Estimates, from a fitted model

For each compound: ML-estimated E_g [electron volts]; ML-estimated thermal expansion coefficient [ppm/K]; ML-estimated bulk modulus [GPa]; ML-estimated heat of formation [eV/atom]
Na2Sr0.25Cd0.75SnSe4 is 2.2 21.9 27.7 -0.9
SrCdSnSe₄ [Fdd2] is 2.1 12.9 32.7 -1.0
K₂Pt₀.₈I₀.₂Cl₄ is 1.9 44.7 14.1 -1.5
AgGa₀.₂₅In₀.₇₅Se₂ is 1.4 5.8 46.8 -0.47
Ba₂CaSO₆ is 5.2 13.2 109 -2.8
CsSnI₀.₄₃Br₂.₅₇ is 1.7 28.4 16.4 -1.3
Ti₀.₇₃Ru₀.₂₇Nb₄Se₈ [F-43m] is 0.07 11.2 86 -1.0
Dy3Nb3Cr2O15 is 2.7 7.7 174 -3.2
BaTm₂Te₂Se₁₁ [R-3m] is 1.1 14.4 32.9 -1.0
K₂ZnSbTe₄H is 1.4 27.6 15.4 -0.57
CuNiC4N3.7P0.3 is 2.7 9.2 38.4 0.31
HgLa₂S₄ is 2.3 10.9 64 -1.9
CuIn₀.₉Al₀.₁S₂ is 1.6 8.5 70 -0.65
In₁.₉Ga₀.₁CuS₃.₅ is 1.5 9.9 61 -0.66
Ge₀.₉₆Si₀.₀₄S₂ is 3.5 9.6 22.3 -0.46
Zn0.99Al0.02As0.01Se0.98 is 2.6 7.8 63 -0.9